Sr3SnTe4 in P4/mmm, calculated at 300 K by ML-r²SCAN+rVV10 → 100 × τ_4ph⁻¹/τ_total⁻¹ for heat-carrying modes 22
Ba3LaRhO6 in R-3c, at 300 K by ML-r2SCAN → 100 × τ_4ph⁻¹/τ_total⁻¹ for heat-carrying modes 4.4
Ba2GeO4 in Fddd, calculated at 300 K by ML-r²SCAN+rVV10 → 100 × τ_4ph⁻¹/τ_total⁻¹ for heat-carrying modes 12
Sr2LaGaSe5 in P1, at 300 K by ML-r²SCAN+rVV10 → 100 × τ_4ph⁻¹/τ_total⁻¹ for heat-carrying modes 9
Na2Al3InGe2As2 in P3m1, calculated at 300 K by ML-r2SCAN → 100 × τ_4ph⁻¹/τ_total⁻¹ for heat-carrying modes 15
C7H7KO6S in P-1, calculated at 300 K by ML-r2SCAN → 100 × τ_4ph⁻¹/τ_total⁻¹ for heat-carrying modes 26
BaEr4WSe3O13 in I-4, calculated at 300 K by ML-r2SCAN → 100 × τ_4ph⁻¹/τ_total⁻¹ for heat-carrying modes 7
MnNiFe4O8 in R3m, at 300 K by ML-r²SCAN+U → 100 × τ_4ph⁻¹/τ_total⁻¹ for heat-carrying modes 4.6
MgMn2Te3S9 in R-3, at 300 K by ML-r²SCAN+rVV10 → 100 × τ_4ph⁻¹/τ_total⁻¹ for heat-carrying modes 7
LiCuVO4 in Pnma, at 300 K by ML-r2SCAN → 100 × τ_4ph⁻¹/τ_total⁻¹ for heat-carrying modes 15
Mg7Si2Sb2 in Cmm2, calculated at 300 K by ML-r2SCAN → 100 × τ_4ph⁻¹/τ_total⁻¹ for heat-carrying modes 10
Rb2Co2PtTe6 in P-31m, calculated at 300 K by ML-r2SCAN → 100 × τ_4ph⁻¹/τ_total⁻¹ for heat-carrying modes 10
Mg2NiO3 in Cc, calculated at 300 K by ML-r2SCAN → 100 × τ_4ph⁻¹/τ_total⁻¹ for heat-carrying modes 4.0
Na4OsH6 in R-3c, calculated at 300 K by ML-r2SCAN → 100 × τ_4ph⁻¹/τ_total⁻¹ for heat-carrying modes 13
BiMgGaS4 in P4/nnc, calculated at 300 K by ML-r²SCAN+rVV10 → 100 × τ_4ph⁻¹/τ_total⁻¹ for heat-carrying modes 9
CaTlInO4 in P3, calculated at 300 K by ML-r²SCAN+rVV10 → 100 × τ_4ph⁻¹/τ_total⁻¹ for heat-carrying modes 6